{"compound": "orthorhombic Rh3Si", "space_group": "Pnma", "method": "ML-DFT-r2SCAN", "electrical resistivity at 300 K [μΩ cm]": 73}
{"compound": "cubic Sc4Al7Ge6", "space_group": "Im-3m", "method": "ML-DFT-r2SCAN", "electrical resistivity at 300 K [μΩ cm]": 42}
{"compound": "monoclinic BaSb2", "space_group": "P2_1/m", "method": "ML-DFT-r2SCAN", "electrical resistivity at 300 K [μΩ cm]": 130}
{"compound": "ZrPt3", "space_group": "Pm-3m", "method": "ML-PBEsol + SOC", "electrical resistivity at 300 K [μΩ cm]": 13}
{"compound": "orthorhombic CrFe2", "space_group": "Cmme", "method": "ML-DFT-r2SCAN", "electrical resistivity at 300 K [μΩ cm]": 20}
{"compound": "monoclinic SrNi2Ag9", "space_group": "P2/m", "method": "ML-DFT-r2SCAN", "electrical resistivity at 300 K [μΩ cm]": 10}
{"compound": "Nb2CrSi6", "space_group": "C222", "method": "ML-DFT-r2SCAN", "electrical resistivity at 300 K [μΩ cm]": 51}
{"compound": "tetragonal Rh5V3", "space_group": "P4/mmm", "method": "ML-DFT-PBEsol", "electrical resistivity at 300 K [μΩ cm]": 29}
{"compound": "tetragonal SrNi2Ge2", "space_group": "I4/mmm", "method": "ML-DFT-r2SCAN", "electrical resistivity at 300 K [μΩ cm]": 30}
{"compound": "MgNiGe", "space_group": "F-43m", "method": "ML-DFT-r2SCAN", "electrical resistivity at 300 K [μΩ cm]": 9}
{"compound": "orthorhombic TaGaB4", "space_group": "Immm", "method": "ML-DFT-r2SCAN", "electrical resistivity at 300 K [μΩ cm]": 13}
{"compound": "cubic Ir2O", "space_group": "Fd-3m", "method": "ML-DFT-r2SCAN", "electrical resistivity at 300 K [μΩ cm]": 29}
{"compound": "orthorhombic YSi2Ag5As3Pt8", "space_group": "Cmcm", "method": "ML-DFT-r2SCAN", "electrical resistivity at 300 K [μΩ cm]": 36}
{"compound": "tetragonal YFe8Co4", "space_group": "I4/mmm", "method": "ML-DFT-PBEsol", "electrical resistivity at 300 K [μΩ cm]": 16}
{"compound": "Hf3ZrFe8ReIr", "space_group": "R3m", "method": "ML-DFT-r2SCAN", "electrical resistivity at 300 K [μΩ cm]": 68}
{"compound": "tetragonal Y13Mg6Sc9Ag5Au2", "space_group": "I4_1/a", "method": "ML-DFT-r2SCAN", "electrical resistivity at 300 K [μΩ cm]": 161}